Values estimated by a neural network for possibly hypothetical materials

[ML-r2SCAN+U] Tl2WF6 (space group I4/mmm): shear modulus = 8.7 GPa
[ML-r²SCAN] Fe₄Be₅Y₂O₁₂ (space group P2₁): shear modulus = 75 GPa
[ML-r²SCAN] W24Mo7Sn (space group Fm-3m): shear modulus = 149 GPa
[ML-r²SCAN] GaV₃Ta₂ (space group R3̄m): shear modulus = 76 GPa
[ML-r2SCAN+U+rVV10] NiSr₂F₆ (space group P4₂/mnm): shear modulus = 19.5 GPa
[ML-r2SCAN+rVV10] Y4C3 (space group I-43d): shear modulus = 40.5 GPa
[ML-r²SCAN] Pb₃Sn₂In₅I₅O₁₀ (space group P1): shear modulus = 14.9 GPa
[ML-r2SCAN+rVV10] PuYTl₂S₄ (space group P2/m): shear modulus = 26.2 GPa
[ML-r²SCAN] RaNb8S14 (space group Pbam): shear modulus = 42.7 GPa
[ML-r²SCAN] Zr₃HfSb₄S₄ (space group C2/m): shear modulus = 42.4 GPa
[ML-r2SCAN+rVV10] Mg₄HoLa (space group F4̄3m): shear modulus = 25.5 GPa
[ML-r²SCAN] Zn₃Y₄Li (space group R3̄m): shear modulus = 33.4 GPa
[ML-r2SCAN+rVV10] In₉Tl₃As₄S₁₂ (space group P1̄): shear modulus = 15.7 GPa
[ML-r2SCAN+rVV10] V₂₆Au₂₂S₄O₁₀Zn₂ (space group P1̄): shear modulus = 44.5 GPa
[ML-r²SCAN] Hf₅Sc₂RbN₈ (space group P3̄m1): shear modulus = 126 GPa
[ML-r²SCAN] AgTaP₄O₁₃ (space group P2₁2₁2₁): shear modulus = 26.0 GPa
[ML-r²SCAN] ScHoC₂ (space group P6₃/mmc): shear modulus = 91 GPa
[ML-r²SCAN] SbIF2 (space group Pmn21): shear modulus = 5.5 GPa
[ML-r2SCAN+U] FeMnKF₆ (space group Imma): shear modulus = 26.0 GPa
[ML-r2SCAN+U] NiV₂BeRaO₈ (space group Cm): shear modulus = 42.8 GPa
[ML-r2SCAN+U] MoFeCr₂RaO₉ (space group P4̄2m): shear modulus = 46.0 GPa
[ML-r2SCAN+U] Gd3InO6 (space group Ia-3): shear modulus = 55 GPa
[ML-r²SCAN] Ag₃Ni₂Co₆Fe₄La₆ (space group Pmma): shear modulus = 28.2 GPa
[ML-r²SCAN] LiZnCa (space group P-6m2): shear modulus = 12.7 GPa